Please note that all values here are machine-learned estimates of the indicated method's results, not actual calculations or measurements. Some random noise has been added.

In ML-estimated HSE06, the neutral-interstitial binding energy associated with a vacancy decorated with four Zn on adjacent substitutional sites in Si (Fd-3m) with one Mo atom in an interstitial position attached is 2.3 eV.
In the ML-estimated HSE06 description of a vacant site bordered by three Se and one N in substitutional positions in Si (remark: all defects neutral), the total vacancy-dopant binding energy is 10.6 eV.
For the overall binding energy of the P3GaV complex in Si (remark: all defects neutral), ML-estimated HSE06 yields 6.5 eV.
The entry for a single Mg2NV defect in Ge (Fd-3m) records the ML-estimated HSE06 total complex binding energy (summed formation energies of the neutral constituents minus that of the neutral cluster) as about 4.34 eV.
Method: ML-estimated HSE06; property: trapping energy (energy released when the neutral cluster binds one more neutral interstitial); structure: an interstitial Zr atom held at a vacancy with three P on neighbouring lattice sites in Ge (Fd-3m); value: 2.9 eV.
Estimated binding energy for a pair of adjacent defects in Si (Fd-3m) comprising interstitial Co and Au occupying one Si site (remark: all defects neutral) (ML-estimated HSE06): 1.1 eV.
What does ML-estimated HSE06 give for the interstitial trapping energy (energy before capture minus energy after, neutral charge states throughout) of the Fe_i defect added to the Sb3V cluster in Si? about 1.70 eV.
We report the ML-estimated HSE06 pair binding energy for La occupying one Si site as a nearest neighbour of substitutional F on the Si site in SiGe (F-43m) (remark: all defects neutral) as 2.8 eV.
